Properties predicted by machine learning for real and hypothetical materials (not first-principles results)

Within ML-r2SCAN+rVV10, the hexagonal NbB$_2$(10-11)/cubic ZrIr$_3$(110) interface (remark: this method failed a lab check) is found to have a work of interfacial separation of 4.6 J/m^2.
Within ML-r²SCAN, the Pd$_3$Mg/a-ZrO$_2$ interface (remark: a learned potential made the glass) is found to have an unrelaxed work of separation of 1.8 J/m^2.
Within ML-r²SCAN, AgMg3O4 (Pm-3m) is found to have a shear modulus μ of 89 GPa.
Within ML-DD-RSH-CAM with spin-orbit coupling, C6 N6 Pt1 Zn1 (Fm-3m) is found to have an estimated VBM–CBM gap of 9.0 eV.
Within ML-r2SCAN+rVV10, In2 S3 Sn1 (P-1) (remark: without LO-TO splitting) is found to have a maximum zone-center phonon frequency (no LO-TO splitting) of 298 1/cm.
the Mo host with Ca solute at T = 400 K was studied in ML-r²SCAN, where its grain boundary segregation free energy equals -1.5 eV.
Within ML-r²SCAN, a neutral vacancy on the palladium sublattice (VPd) in In2 Pd1 Pt1 (P-3m1) (Pd-rich chemical potentials) is found to have a defect formation enthalpy ΔH$_f$ of 1.2 eV.
PtZn on Si(111) was studied in ML-r2SCAN with HSE06 band edges (remark: this method failed a lab check), where its φ$_{Bn}$ equals 0.7 eV.
Within ML-r²SCAN, Ge4 Ho4 Li1 (Pnma) (remark: 4f levels left out) is found to have an estimated VBM–CBM gap of 0.0 eV.
Within ML-r²SCAN, amorphous Si84N8O8 at 2.511 g/cm³ (remark: a learned potential made the glass) is found to have a zero-frequency dielectric constant of 17.
Cl3 In1 Zn1 (R-3m) was studied in ML-r2SCAN+rVV10, where its CBM effective mass equals 0.6 m0.
AgCuUS3 (P21/m) was studied in ML-r²SCAN, where its effective mass of a hole (m*$_h$) equals 4 m0.
K3TiB12TeO23 (C2) was studied in ML-HSE, where its estimated VBM–CBM gap equals 2.6 eV.
C29H4 (P-3m1) was studied in ML-GGA-PBEsol, where its estimated VBM–CBM gap equals 0.0 eV.
Within ML-r²SCAN, a Ti$_2$AlC contact to diamond(001) is found to have an interface energy per unit area of 1.2 J/m^2.
Within ML-evGW0, Al1 S1 Te2 Y1 (Pnma) is found to have an estimated VBM–CBM gap of 2.4 eV.